Predictions of a model fitted to DFT for known or invented materials (not first-principles results)

When Y2PdPt5 (C2, No. 5) is calculated with ML-r2SCAN, the interband ε2 (2 eV) is 25.
When Hg13Ge5 (P-3m1, No. 164) is calculated with ML-r2SCAN, the interband ε2 (2 eV) is 28.
We ran ML-r2SCAN on FrZn5P6 (P3m1, No. 156) and found that its interband ε2 (2 eV) is 1.7.
When La2Pd4Al5 (Fmmm) is calculated with ML-r2SCAN, the interband ε2 (2 eV) is 15.